Surrogate-model predictions

crystal	space group	case	theory	remark	result
alpha-quartz SiO2	No. 154	complex of an aluminum-on-silicon substitution and a silicon self-interstitial	ML-predicted HSE06	shallow levels aren't counted	transition level above valence band (+1/-1) 5.7 eV
GaP (gallium phosphide)	-	migration of the Re_Ga–V_Ga pair, +1 charge state	ML-HSE06	-	migration barrier 2.52 eV
α-Al2O3	R-3c	Be on Al's site next to Li on Al's site	surrogate HSE06	-	binding energy (positive if they attract) (Be_Al(0) + Li_Al(0) → Be_Al–Li_Al(0)) 0.93 eV
monoclinic InGaZnO4 (indium gallium zinc oxide)	No. 10	complex of a lithium-on-zinc substitution and a strontium-on-gallium substitution, chemically ordered alloy	ML-estimated HSE06	shallow levels aren't counted	transition level above valence band (+2/+1) 0.15 eV
m-HfO2	-	complex of the hafnium vacancy and an oxygen self-interstitial	ML-HSE06	shallow levels aren't counted	transition level above valence band (-4/-6) 3.42 eV
rutile SnO2	P42/mnm	interstitial F next to interstitial Ni	surrogate HSE06	-	binding energy (positive if they attract) (F_i(0) + Ni_i(+2) → F_i–Ni_i(+2)) 0.58 eV
monoclinic Ga2O3	-	complex of a molybdenum-on-gallium substitution and a sodium-on-gallium substitution	estimated HSE06	-	binding energy (positive if they attract) (between neutral defects) 4.47 eV
MgO	Fm-3m	vacancy of Mg next to interstitial C	ML-estimated HSE06	-	binding energy (positive if they attract) (between neutral defects) 8.34 eV
AlN (aluminum nitride)	-	complex of a tin-on-aluminum substitution and a titanium-on-aluminum substitution	surrogate HSE06	-	binding energy (positive if they attract) (Sn_Al(-1) + Ti_Al(-1) → Sn_Al–Ti_Al(-2)) 0.23 eV
4H-SiC	-	complex of a rhenium-on-silicon substitution and a chlorine interstitial	ML-estimated HSE06	shallow levels aren't counted	transition level above valence band (0/-1) 2.47 eV
beta-Si3N4	-	complex of a sodium-on-silicon substitution and a lithium interstitial	ML-predicted HSE06	-	binding energy (positive if they attract) (Fermi level at the conduction band's bottom) 0.61 eV
zinc-blende Si0.5Ge0.5	-	complex of a nitrogen-on-germanium substitution and a tin-on-germanium substitution, chemically ordered alloy	ML-HSE06	shallow levels aren't counted	transition level above valence band (0/-1) 0.73 eV
cubic Y2O3	-	complex of an aluminum-on-yttrium substitution and a phosphorus-on-yttrium substitution	surrogate HSE06	-	binding energy (positive if they attract) (Al_Y(0) + P_Y(0) → Al_Y–P_Y(0)) 0.69 eV
rhombohedral LaAlO3	R-3c	Hf on La's site next to Mo on Al's site	ML-HSE06	shallow levels aren't counted	transition level below conduction band (+2/+1) 1.47 eV
GaSb (gallium antimonide)	-	complex of a silicon-on-antimony substitution and a fluorine interstitial	ML-HSE06	shallow levels aren't counted	transition level below conduction band (0/-2) 0.26 eV
2H-WSe2	No. 194	complex of a chlorine-on-selenium substitution and a gallium-on-tungsten substitution	estimated HSE06	-	binding energy (positive if they attract) (Fermi level at mid-gap) 1.51 eV
c-BN	-	complex of a carbon-on-nitrogen substitution and a tantalum-on-boron substitution	surrogate HSE06	shallow levels aren't counted	transition level above valence band (0/-1) 5.05 eV
monoclinic ZrO2	-	complex of a chlorine interstitial and a zirconium self-interstitial	ML-predicted HSE06	-	binding energy (positive if they attract) (between neutral defects) 1.71 eV
anatase TiO2	-	migration of the Cl_O–V_O pair, +1 charge state	surrogate HSE06	-	migration barrier 2.81 eV
GaN (gallium nitride)	-	complex of a carbon-on-gallium substitution and a fluorine interstitial	ML-HSE06	-	binding energy (positive if they attract) (between neutral defects) 4.01 eV
tetragonal HfSiO4	No. 141	complex of an iron-on-silicon substitution and a beryllium interstitial	surrogate HSE06	-	binding energy (positive if they attract) (Fermi level at the valence band's top) -1.29 eV
sinoite (Si2N2O)	-	complex of a titanium-on-silicon substitution and a lithium interstitial	ML-HSE06	-	binding energy (positive if they attract) (Ti_Si(-1) + Li_i(+1) → Ti_Si–Li_i(0)) 1.28 eV
cubic C	No. 227	complex of a substitutional gallium impurity and a substitutional phosphorus impurity	surrogate HSE06	-	binding energy (positive if they attract) (Fermi level at the valence band's top) -0.65 eV
monoclinic ordered Hf0.5Zr0.5O2	No. 7	complex of a scandium-on-zirconium substitution and a silicon-on-zirconium substitution, chemically ordered alloy	ML-estimated HSE06	-	binding energy (positive if they attract) (Sc_Zr(-1) + Si_Zr(-2) → Sc_Zr–Si_Zr(-3)) -0.11 eV